Estimates for ideal, clean interfaces

[estimated r2SCAN+rVV10] P42/mnm MoO2(001) on R-3m CdCN2(01-12) (remark: this method failed a lab check: work of separation): work per unit area to separate the interface into two free surfaces = 1.21 J m-2
[estimated r2SCAN+rVV10] W2C(010) [Pbcn]/PdTe2(0001) [P-3m1] interface: work per unit area to separate the interface into two free surfaces = 2.44 J m-2
[estimated r2SCAN+rVV10] MoO2(10-1) [P2_1/c]/MgF2(110) [P4_2/mnm] interface (remark: this method failed a lab check: work of separation): work per unit area to separate the interface into two free surfaces = 1.07 J m-2
[estimated r2SCAN+rVV10] Lu(10-10) [P6_3/mmc]/LaOCl(001) [P4/nmm] interface (remark: this method failed a lab check: work of separation): work per unit area to separate the interface into two free surfaces = 0.69 J m-2
[estimated r2SCAN+rVV10] KMgH3(110) [Pm-3m]/AlP(100) [F-43m] interface: work per unit area to separate the interface into two free surfaces = 1.15 J m-2
[estimated r2SCAN+rVV10] Fm-3m Ag(111) on Ibam Ti6Ge5(110): work per unit area to separate the interface into two free surfaces = 2.26 J m-2
[estimated r2SCAN+rVV10] NbAs(001) [I4_1md]/BaMoO3(100) [Pm-3m] interface: work per unit area to separate the interface into two free surfaces = 2.89 J m-2
[estimated r2SCAN+rVV10] TaRu(101) [P4/mmm]/ScRh3(111) [Pm-3m] interface: work per unit area to separate the interface into two free surfaces = 4.64 J m-2